formula	space group	method	electron effective mass [electron masses]
NaCaAlTeO₆	P2₁	ML-r2SCAN+rVV10	0.48
Pb₄AlSb₃O₁₃	R3m	ML-r²SCAN	0.31
C₃₂H₃₂I₂N₄Pd	P1̄	ML-r2SCAN+rVV10	10.0
Ba₃OTe₂	C2/c	ML-r2SCAN+rVV10	0.57
Mg₃Ge₉B₃₆N	R3m	ML-r²SCAN	0.44
SrV4Sb3As3O20	P-1	ML-r²SCAN	12.4
O₁₆H₁₂CdN₁₀S₂	P1̄	ML-r2SCAN+rVV10	19.6
P₁₄H₁₈Cl₃NO₂S	P2₁	ML-r2SCAN+rVV10	5.0